ML estimates for known or invented materials (not simulated directly)

Calculations on amorphous Al63Si28Hf9 oxynitride with 38% N with ML-r²SCAN with HSE06's shift (remark: a learned potential made the glass; this method failed a lab check) yield a predicted optical band gap E_g from the Tauc plot of 4.60 eV.
Calculations on the (2-1-12) surface of Ba2Mn3Te6Mo3 [P-31m] with ML-RPBE yield a surface formation energy of 0.19 J/m^2.
Calculations on La4Sb3 in contact with CdSe(10-10) with ML-r²SCAN yield an interface energy per unit area of -1.33 J/m^2.
Calculations on ZrS3 monolayer/ZrSiTe with ML-r²SCAN+rVV10 yield an energy per unit area to separate the interface into unrelaxed slabs of 0.28 J/m^2.